Machine-learning estimates for possibly hypothetical materials

With ML-HSE06 + spin-orbit coupling, we obtain for the GaAs/In$_{0.125}$Al$_{0.6875}$Ga$_{0.1875}$As$_{0.125}$P$_{0.875}$ interface, pseudomorphic on GaAs(001) (remark: this method failed a lab check) a conduction-band edge of In$_{0.125}$Al$_{0.6875}$Ga$_{0.1875}$As$_{0.125}$P$_{0.875}$ above that of GaAs of -0.07 eV. With ML-HSE06 + spin-orbit coupling, we obtain for the Al$_{0.75}$In$_{0.25}$P/In$_{0.375}$Al$_{0.625}$As$_{0.75}$P$_{0.25}$ interface, pseudomorphic on InAs$_{0.5}$P$_{0.5}$(001) (remark: this method failed a lab check) a conduction-band edge of In$_{0.375}$Al$_{0.625}$As$_{0.75}$P$_{0.25}$ above that of In$_{0.25}$Al$_{0.75}$P of 0.30 eV. Calculations on the GaSb$_{0.6875}$As$_{0.3125}$/Ga$_{0.5625}$In$_{0.4375}$P interface, pseudomorphic on GaP(001) with ML-HSE06 + spin-orbit coupling (remark: this method failed a lab check) yield a conduction-band edge of In$_{0.4375}$Ga$_{0.5625}$P above that of GaAs$_{0.3125}$Sb$_{0.6875}$ of 0.22 eV. With ML-HSE06 + spin-orbit coupling, we obtain for the In$_{0.9375}$Al$_{0.0625}$As$_{0.875}$Sb$_{0.125}$/In$_{0.25}$Al$_{0.75}$As$_{0.375}$Sb$_{0.625}$ interface, pseudomorphic on GaSb(001) (remark: this method failed a lab check) a conduction-band edge of In$_{0.25}$Al$_{0.75}$As$_{0.375}$Sb$_{0.625}$ above that of In$_{0.9375}$Al$_{0.0625}$As$_{0.875}$Sb$_{0.125}$ of 1.18 eV. With ML-HSE06 + spin-orbit coupling, we obtain for In0.0625Ga0.9375As/Al0.4375Ga0.5625As on In0.625Al0.375As(001) (remark: this method failed a lab check) a conduction-band edge of Al$_{0.4375}$Ga$_{0.5625}$As above that of In$_{0.0625}$Ga$_{0.9375}$As of 0.49 eV. Calculations on Al0.625Ga0.375P/Al0.0625Ga0.9375As0.75Sb0.25 on GaAs(001) with ML-HSE06 + spin-orbit coupling (remark: this method failed a lab check) yield a conduction-band edge of Al$_{0.0625}$Ga$_{0.9375}$As$_{0.75}$Sb$_{0.25}$ above that of Al$_{0.625}$Ga$_{0.375}$P of 0.25 eV. With ML-HSE06 + spin-orbit coupling, we obtain for the Ge$_{0.96875}$Si$_{0.03125}$/MgTe$_{0.25}$S$_{0.75}$ interface, pseudomorphic on GaAs(110) (remark: this method failed a lab check) a conduction-band edge of MgS$_{0.75}$Te$_{0.25}$ above that of Si$_{0.03125}$Ge$_{0.96875}$ of 0.40 eV. With ML-HSE06 + spin-orbit coupling, we obtain for In0.9375Al0.0625P/GaAs0.5625Sb0.4375 on In0.375Al0.625As(001) (remark: this method failed a lab check) a conduction-band edge of GaAs$_{0.5625}$Sb$_{0.4375}$ above that of In$_{0.9375}$Al$_{0.0625}$P of 0.08 eV. Calculations on InP/In0.125Al0.0625Ga0.8125As on GaAs(001) with ML-HSE06 + spin-orbit coupling (remark: this method failed a lab check) yield a conduction-band edge of In$_{0.125}$Al$_{0.0625}$Ga$_{0.8125}$As above that of InP of 0.06 eV. Calculations on the GaSb/In$_{0.625}$Al$_{0.375}$As$_{0.5}$Sb$_{0.5}$ interface, pseudomorphic on GaSb(001) with ML-HSE06 + spin-orbit coupling (remark: this method failed a lab check) yield a conduction-band edge of In$_{0.625}$Al$_{0.375}$As$_{0.5}$Sb$_{0.5}$ above that of GaSb of -0.19 eV. With ML-HSE06 + spin-orbit coupling, we obtain for the CdS$_{0.4375}$Se$_{0.4375}$Te$_{0.125}$/CdTe$_{0.375}$S$_{0.625}$ interface, pseudomorphic on AlSb(001) (remark: this method failed a lab check) a conduction-band edge of CdS$_{0.625}$Te$_{0.375}$ above that of CdS$_{0.4375}$Se$_{0.4375}$Te$_{0.125}$ of 0.12 eV. With ML-HSE06 + spin-orbit coupling, we obtain for the Ga$_{0.875}$In$_{0.125}$Sb/Ga$_{0.625}$Al$_{0.375}$Sb interface, pseudomorphic on AlAs$_{0.375}$Sb$_{0.625}$(001) (remark: this method failed a lab check) a conduction-band edge of Al$_{0.375}$Ga$_{0.625}$Sb above that of In$_{0.125}$Ga$_{0.875}$Sb of 0.26 eV. With ML-HSE06 + spin-orbit coupling, we obtain for InAs/Zn0.4375Cd0.5625Se on InAs(110) (remark: this method failed a lab check) a conduction-band edge of Zn$_{0.4375}$Cd$_{0.5625}$Se above that of InAs of 0.34 eV. With ML-HSE06 + spin-orbit coupling, we obtain for the AlP$_{0.375}$As$_{0.625}$/GaP$_{0.1875}$As$_{0.8125}$ interface, pseudomorphic on Al$_{0.25}$Ga$_{0.75}$As(110) (remark: this method failed a lab check) a conduction-band edge of GaAs$_{0.8125}$P$_{0.1875}$ above that of AlAs$_{0.625}$P$_{0.375}$ of 0.07 eV. Calculations on the CdTe/Cd$_{0.5625}$Zn$_{0.4375}$Te interface, pseudomorphic on GaSb(001) with ML-HSE06 + spin-orbit coupling (remark: this method failed a lab check) yield a conduction-band edge of Zn$_{0.4375}$Cd$_{0.5625}$Te above that of CdTe of 0.24 eV. Calculations on the Al$_{0.375}$In$_{0.625}$As/InP interface, pseudomorphic on In$_{0.625}$Al$_{0.375}$As(001) with ML-HSE06 + spin-orbit coupling (remark: this method failed a lab check) yield a conduction-band edge of InP above that of In$_{0.625}$Al$_{0.375}$As of -0.04 eV. Calculations on the Ga$_{0.25}$Al$_{0.75}$Sb/Al$_{0.875}$Ga$_{0.125}$As$_{0.1875}$Sb$_{0.8125}$ interface, pseudomorphic on In$_{0.5625}$Al$_{0.4375}$Sb(001) with ML-HSE06 + spin-orbit coupling (remark: this method failed a lab check) yield a conduction-band edge of Al$_{0.875}$Ga$_{0.125}$As$_{0.1875}$Sb$_{0.8125}$ above that of Al$_{0.75}$Ga$_{0.25}$Sb of -0.14 eV. Calculations on the Al$_{0.9375}$In$_{0.0625}$As/In$_{0.125}$Al$_{0.75}$Ga$_{0.125}$As$_{0.5625}$Sb$_{0.4375}$ interface, pseudomorphic on InP(001) with ML-HSE06 + spin-orbit coupling (remark: this method failed a lab check) yield a conduction-band edge of In$_{0.125}$Al$_{0.75}$Ga$_{0.125}$As$_{0.5625}$Sb$_{0.4375}$ above that of In$_{0.0625}$Al$_{0.9375}$As of 0.34 eV. With ML-HSE06 + spin-orbit coupling, we obtain for InP/In0.125Al0.6875Ga0.1875As0.875P0.125 on Al0.0625Ga0.9375As(110) (remark: this method failed a lab check) a conduction-band edge of In$_{0.125}$Al$_{0.6875}$Ga$_{0.1875}$As$_{0.875}$P$_{0.125}$ above that of InP of 0.35 eV. Calculations on the In$_{0.6875}$Al$_{0.125}$Ga$_{0.1875}$As/Al$_{0.875}$In$_{0.125}$Sb interface, pseudomorphic on InAs(001) with ML-HSE06 + spin-orbit coupling (remark: this method failed a lab check) yield a conduction-band edge of In$_{0.125}$Al$_{0.875}$Sb above that of In$_{0.6875}$Al$_{0.125}$Ga$_{0.1875}$As of 1.19 eV. With ML-HSE06 + spin-orbit coupling, we obtain for In0.875Ga0.125As/AlAs on InP(110) (remark: this method failed a lab check) a conduction-band edge of AlAs above that of In$_{0.875}$Ga$_{0.125}$As of 0.82 eV. With ML-HSE06 + spin-orbit coupling, we obtain for Si0.96875Ge0.03125/Si0.75Ge0.25 on Si0.625Ge0.375(110) (remark: this method failed a lab check) a conduction-band edge of Si$_{0.75}$Ge$_{0.25}$ above that of Si$_{0.96875}$Ge$_{0.03125}$ of 0.13 eV. With ML-HSE06 + spin-orbit coupling, we obtain for the ZnSe$_{0.5625}$S$_{0.4375}$/Al$_{0.4375}$In$_{0.5625}$P interface, pseudomorphic on GaAs(001) (remark: this method failed a lab check) a conduction-band edge of In$_{0.5625}$Al$_{0.4375}$P above that of ZnS$_{0.4375}$Se$_{0.5625}$ of 0.10 eV. Calculations on AlAs0.4375P0.5625/In0.5Al0.4375Ga0.0625As on InAs0.25P0.75(001) with ML-HSE06 + spin-orbit coupling (remark: this method failed a lab check) yield a conduction-band edge of In$_{0.5}$Al$_{0.4375}$Ga$_{0.0625}$As above that of AlAs$_{0.4375}$P$_{0.5625}$ of 0.05 eV. With ML-HSE06 + spin-orbit coupling, we obtain for the Sn$_{0.09375}$Ge$_{0.90625}$/Ge$_{0.25}$Si$_{0.75}$ interface, pseudomorphic on GaAs(001) (remark: this method failed a lab check) a conduction-band edge of Si$_{0.75}$Ge$_{0.25}$ above that of Ge$_{0.90625}$Sn$_{0.09375}$ of -0.44 eV. Calculations on the ZnTe/AlAs interface, pseudomorphic on GaAs(001) with ML-HSE06 + spin-orbit coupling (remark: this method failed a lab check) yield a conduction-band edge of AlAs above that of ZnTe of -0.45 eV. Calculations on In0.4375Al0.4375Ga0.125As/Al0.5625Ga0.4375Sb on InAs(001) with ML-HSE06 + spin-orbit coupling (remark: this method failed a lab check) yield a conduction-band edge of Al$_{0.5625}$Ga$_{0.4375}$Sb above that of In$_{0.4375}$Al$_{0.4375}$Ga$_{0.125}$As of 0.83 eV. Calculations on the Al$_{0.75}$In$_{0.25}$N/Al$_{0.8125}$In$_{0.1875}$N interface, pseudomorphic on GaN(0001) with ML-HSE06 + spin-orbit coupling (remark: this method failed a lab check) yield a conduction-band edge of In$_{0.1875}$Al$_{0.8125}$N above that of In$_{0.25}$Al$_{0.75}$N of 0.26 eV. Calculations on the Ga$_{0.875}$Al$_{0.125}$Sb/GaSb$_{0.4375}$As$_{0.5625}$ interface, pseudomorphic on InP(001) with ML-HSE06 + spin-orbit coupling (remark: this method failed a lab check) yield a conduction-band edge of GaAs$_{0.5625}$Sb$_{0.4375}$ above that of Al$_{0.125}$Ga$_{0.875}$Sb of -0.46 eV. With ML-HSE06 + spin-orbit coupling, we obtain for the Ge$_{0.71875}$Si$_{0.28125}$/Ga$_{0.875}$In$_{0.125}$As interface, pseudomorphic on GaAs(001) (remark: this method failed a lab check) a conduction-band edge of In$_{0.125}$Ga$_{0.875}$As above that of Si$_{0.28125}$Ge$_{0.71875}$ of -0.10 eV. Calculations on the Hg$_{0.4375}$Zn$_{0.4375}$Cd$_{0.125}$Te/CdTe interface, pseudomorphic on CdTe(110) with ML-HSE06 + spin-orbit coupling (remark: this method failed a lab check) yield a conduction-band edge of CdTe above that of Hg$_{0.4375}$Zn$_{0.4375}$Cd$_{0.125}$Te of 0.52 eV. With ML-HSE06 + spin-orbit coupling, we obtain for the Al$_{0.8125}$In$_{0.1875}$Sb/Al$_{0.9375}$In$_{0.0625}$Sb interface, pseudomorphic on In$_{0.25}$Al$_{0.75}$Sb(001) (remark: this method failed a lab check) a conduction-band edge of In$_{0.0625}$Al$_{0.9375}$Sb above that of In$_{0.1875}$Al$_{0.8125}$Sb of -0.07 eV.